Learned estimates of DFT results for possibly hypothetical materials (not first-principles results):

ML-r2SCAN with HSE06 band edges run on SrCaSi (Pnma), boron dopant on a silicon site, at the defect's most favorable μ limit (remark: further charges may be stable) finished: formation energy with the Fermi level at midgap = 2.07 eV
ML-r2SCAN meta-GGA run on AgY gate electrode on a-SiO₂ (remark: a learned potential made the glass) finished: unrelaxed work of adhesion = 2.42 J/m²
ML-r2SCAN meta-GGA run on calcium metal (P6₃/mmc), dilute Ge dopant finished: enthalpy of solution from the pure element = -0.98 eV
ML-r2SCAN meta-GGA run on film of Mo on ZnO(000-1) finished: interfacial energy σ = -0.28 J/m²
ML-r2SCAN+U+rVV10 run on RbTlNpBr₆ (P-31c) finished: electron band mass = 34 mₑ
ML-r2SCAN+rVV10 run on Pb₉O₄Br₁₀ (P4/n) finished: hole eff. mass = 4.0 mₑ
ML-HSE06 with spin–orbit coupling run on junction between GaAsSb (Sb content 18.75%) and Al₀.₂₅Ga₀.₇₅As₀.₃₁₂₅P₀.₆₈₇₅ on a (001) GaAs substrate (remark: this method failed a lab check) finished: conduction band offset (second layer relative to the first layer) = 0.12 eV
an ML model of a dielectric-dependent hybrid with spin–orbit coupling run on junction between Sr₀.₅Pb₀.₅TiO₃ and LaLuS₃ on a (001) BaTiO₃ substrate (remark: this method failed a lab check) finished: conduction band offset (second layer relative to the first layer) = 1.78 eV
ML-r2SCAN with HSE06's shift run on amorphous Bi₂O₃/SiO₂-doped WO₃ (9.9 mol% Bi₂O₃ and 8.8 mol% SiO₂) (remark: a learned potential made the glass; this method failed a lab check) finished: predicted E_Tauc = 4.01 eV
ML-r2SCAN meta-GGA run on a-Al₂O₃-SiO₂-Y₂O₃ (34.7 mol% SiO₂ and 12.4 mol% Y₂O₃, balance Al₂O₃) (remark: a learned potential made the glass) finished: form. energy = -3.19 eV/atom
ML-r2SCAN meta-GGA run on Rb₃K₂IrO₆ (C2/m) (remark: without LO-TO splitting) finished: highest Γ-point phonon frequency = 653 cm-1
ML-r2SCAN+rVV10 run on Na₃SrBiO₅ (C2/m) finished: electron band mass = 0.50 mₑ
ML-HSE06 hybrid DFT run on Sr₃Ga₂O₆ (I4/mmm), silicon dopant on a gallium site (remark: further charges may be stable) finished: charge-state transition level (+1/0) referenced to the VBM = 2.84 eV
ML-r2SCAN meta-GGA run on YbGaO (Pnma) finished: formation enthalpy = -2.11 eV/atom
ML-r2SCAN+rVV10 run on Cr₄SnSe₈ (R-3m) finished: predicted E_gap = 0.00 eV
ML-r2SCAN meta-GGA run on yttrium orthoarsenate (P-62m) finished: predicted E_gap = 4.44 eV
ML-r2SCAN meta-GGA run on (101)-oriented Nb₃ZnC surface (Imma) finished: surface energy per unit area = 2.41 J/m²
ML-r2SCAN on a learned potential's paths run on NbPdGe (F-43m), migration of the germanium interstitial, path: the easiest finished: migration barrier = 0.70 eV
ML-HSE06 hybrid DFT run on Ba₃TaTiMoIr₂ (P4mm) finished: predicted E_gap = 0.00 eV
ML-r2SCAN meta-GGA run on Zr₂OsPtSi₂ (P2₁/m) finished: shear modulus μ = 109 GPa
ML-r2SCAN meta-GGA run on AlZnCo₃Pd₆ (P2₁) finished: predicted E_gap = 0.00 eV
ML-r2SCAN meta-GGA run on RaAlSi₄O₃N₅ (Cmc2₁), at T = 300 K finished: lattice contribution to thermal conductivity in the isotopically pure limit = 4.2 W/mK
ML-r2SCAN+rVV10 run on La₁₂Bi₃PSe₈ (P3m1) finished: shear modulus μ = 35.3 GPa
ML-r2SCAN meta-GGA run on a-As₃₆Ge₂₈Se₃₆ (remark: a learned potential made the glass) finished: ε_s = 13.9
ML-r2SCAN+rVV10 run on amorphous Ti85Cu15 oxynitride with 18% N (remark: a learned potential made the glass) finished: gravimetric density = 4.25 g cm⁻³
ML-r2SCAN meta-GGA run on Sr₂Bi₂₉Pd₂₃Rh₁₄ (P3m1) finished: bulk modulus K = 106 GPa
ML-r2SCAN+D3 run on a-As₄₁Ga₉Si₁₅Te₃₅ (remark: a learned potential made the glass) finished: form. energy = 0.00 eV/atom
ML-r2SCAN meta-GGA run on Be3Sr on amorphous ZrO2 (remark: a learned potential made the glass) finished: unrelaxed work of adhesion = 2.78 J/m²
ML-r2SCAN meta-GGA run on Cu₂HfIn (Fm-3m) finished: bulk modulus K = 138 GPa
ML-r2SCAN meta-GGA run on SbO(PO4) (P4/n), (001) surface, from the bulk band edges finished: ionization energy = 9.70 eV
ML-r2SCAN, without spin-orbit coupling, over all directions run on BaCaMgMoO₆ (R3) finished: electron band mass = 1.94 mₑ
ML-r2SCAN+rVV10 run on P63mc AlN(11-20) on I-42d ZnGeP2(110) (remark: this method failed a lab check) finished: work of separation = 1.32 J/m²